ML estimates (not calculations)

formula	symmetry	method	maximum e_33 over all directions [C m⁻²]
ZnHgB4S8	Cc	ML-r2SCAN meta-GGA	0.30
AcAgSe2	P212121, orthorhombic	ML-r2SCAN meta-GGA	0.08
Ra2TiOF6	Cc	ML-r2SCAN meta-GGA	0.91
GeTe12Mo4W	Cm, monoclinic	ML-r2SCAN+rVV10 and r2SCAN	0.16
Sm4O4Se3	Amm2, orthorhombic	ML-r2SCAN meta-GGA	1.12
CaB2N6	Fmm2, orthorhombic	ML-r2SCAN meta-GGA	0.59
NH4FeSb3S6	R3, rhombohedral	ML-r2SCAN and PBEsol+U	0.76
InYAl2O6	Pmc21, orthorhombic	ML-r2SCAN meta-GGA	0.54
NH4MoAs3O6	R3, rhombohedral	ML-r2SCAN and PBEsol+U	0.60
AgInGeTe4	I-4, tetragonal	ML-r2SCAN+rVV10 and r2SCAN	0.17
CuIn3P2Te2	P-4m2	ML-r2SCAN+rVV10 and r2SCAN	0.03
SnF4 (stannic fluoride)	Fdd2, orthorhombic	ML-r2SCAN and HSE06	0.32
K3NbO(CO3)(O2)2	Cm, monoclinic	ML-r2SCAN meta-GGA	0.34
NiHfGe2O7	C2, monoclinic	ML-r2SCAN meta-GGA	0.72
Mg2NbVO6	R3, rhombohedral	ML-r2SCAN+U and HSE06	0.91
Na5Lu4Si4O16F	I-4, tetragonal	ML-r2SCAN meta-GGA	0.16